Surrogate-model predictions

* quartz (SiO2) (P3221), nearest-neighbour pair of the Cu interstitial and Re at a site normally held by Si: estimated HSE06 (remark: shallow levels aren't counted) transition level above valence band (-1/-2) 7.36 eV
* bixbyite In$_{2}$O$_{3}$, complex formed by a vanadium interstitial defect and a F interstitial defect: ML-estimated HSE06 hybrid DFT (remark: shallow levels aren't counted) (+2/+1) double donor level above the valence band 2.33 eV
* α-SnO (P4/nmm), Re_Sn-Na_i pair: surrogate HSE06 (remark: shallow levels aren't counted) E(+3/+2) − E_VBM 0.08 eV
* rutile SnO2, F substituting for O adjacent to one Mg atom in place of a host Sn atom: ML-predicted HSE06 (remark: shallow levels aren't counted) +1/0 level, VBM-referenced 0.63 eV
* anatase TiO2 (I41/amd), F substituting for O with substitutional Cl on the O site as its nearest neighbour: ML-predicted HSE06 (remark: shallow levels aren't counted) energy of the +8/+4 transition above the valence band top 0.68 eV
* polar orthorhombic HfO2, nearest-neighbor pair of interstitial H and Re at a Hf site: ML-estimated HSE06 (remark: shallow levels aren't counted) transition level above valence band (+2/0) 3.71 eV
* ZB InP, complex of substitutional Ba on the In sublattice and interstitial N: ML-predicted HSE06 (remark: shallow levels aren't counted) 0/-1 level, VBM-referenced 0.98 eV
* c-Si, N_Si-Cr_i pair: ML-predicted HSE06 (remark: shallow levels aren't counted) ε(+1/0) − E_V 0.23 eV